Neural-network predictions for known or invented materials (not calculations):

ML-DFT-HSE06 run on Rb2CuP (Pnma), interstitial Ga (remark: further charges may be stable) finished: (+1/0) thermodynamic transition level above the valence band edge = 1.23 eV
ML-r²SCAN+rVV10 run on bilayer LiOH (remark: this method failed a lab check) finished: ideal work of separation = 0.307 J m⁻²